monoclinic LiGeMo3RhO9 (P21); ML-HSE06; estimated E_g 1.6 eV
(210) orthorhombic SmMgAs surface (Pnma); ML-r²SCAN; vacuum work function 3.3 eV